Estimated by a model fitted to DFT

The +1 state of Ru in interstitial configuration in wurtzite GaN was studied in ML-r2SCAN, where its hopping barrier for long-range diffusion equals 1.34 eV.
Within surrogate HSE06, a nearest-neighbor pair of a missing Hf atom and a W atom occupying a Hf site in HfZrO4 [Pc] (an ordered alloy) (remark: shallow levels aren't counted) is found to have a transition level above valence band (+2/+1) of 1.04 eV.
Si replacing a Sb atom beside a Ge_Ga substitution in zinc-blende GaSb was studied in ML-predicted HSE06, where its complex binding energy, Ge_Ga(+1) + Si_Sb(-1) → Ge_Ga–Si_Sb(0) equals 0.34 eV.
Within estimated HSE06, Ba substituting for Hf as a nearest neighbour of the Fe_Hf substitutional defect in monoclinic HfO2 is found to have a binding energy of the neutral pair of 1.2 eV.
Within estimated HSE06, indium on the aluminum site next to a niobium atom occupying an aluminum site in w-AlN (remark: shallow levels aren't counted) is found to have a ε(-1/-2) − E_V of 5.53 eV.
An extra K atom between lattice sites with a single Te atom replacing O as its nearest neighbour in α-quartz SiO2 was studied in ML-HSE06 (remark: shallow levels aren't counted), where its +2/+1 level relative to the VBM equals 0.97 eV.
A nearest-neighbor pair of a Si atom occupying a Ga site and Mn on the In site in InGaZnO4 [P2/m] (an ordered alloy) was studied in ML-HSE06 (remark: shallow levels aren't counted), where its +2/+1 level, VBM-referenced equals 0.58 eV.
The N_O-W_Al pair in θ-Al2O3 was studied in ML-HSE06 (remark: shallow levels aren't counted), where its position of the 0/-1 level above the VBM equals 5.52 eV.